Properties predicted by machine learning for possibly hypothetical materials

We ran ML-DFT (r2SCAN) on Nb3Si (Pm-3n) and found that its resistivity at 300 K is 116 μΩ cm.
We ran ML-r²SCAN+rVV10 with HSE06 band edges on P42/nmc ZrO2(100) on P3121 Se(10-10) and found that its valence offset (film less substrate) is -1.92 eV.
We ran ML-DFT (r2SCAN) on the (0001) surface of Ga3Th (P63/mmc, hexagonal) and found that its work function is 3.75 eV.
When the Hf(0001)/SiO2(0001) (quartz type) interface is calculated with ML-r²SCAN+rVV10 (remark: this method failed a lab check), the work of separation is 0.38 J/m².
We ran ML-r²SCAN+D3 on Se0.88Ga0.12 glass (remark: a learned potential made the glass) and found that its formation energy is -0.09 eV/atom.
When a Mo substitutional on Ta (MoTa) in AlCaO5Ta (C2/c, monoclinic) is calculated with ML-r²SCAN with HSE06 band edges (remark: further charges may be stable), the transition level above valence band (0/-1) is 4.12 eV.
We ran ML-DFT (r2SCAN) on Tl in Al at 750 K and found that its free energy of segregation to grain boundaries is -0.74 eV.
When F2OSi (P21, monoclinic) is calculated with ML-r²SCAN and r²SCAN+rVV10, the electronic permittivity is 1.94.
We ran ML-DFT (r2SCAN) on AuF6La (P41212, tetragonal) and found that its mean electron mass is 14.4 electron masses.
When interstitial H (H_i) in F4Ge (Fdd2, orthorhombic) (in the growth that favours it most) is calculated with ML-r²SCAN with HSE06 band edges (remark: further charges may be stable), the formation energy with Fermi level in mid gap is 0.32 eV.
When Ag2CaSn2 (C2/m, monoclinic) is calculated with ML-DFT (r2SCAN), the plasma frequency is 5.19 eV.
We ran ML-r²SCAN+U on BiCo3O8 (C2/m, monoclinic) (remark: without LO-TO splitting) and found that its top optical phonon is 708 cm⁻¹.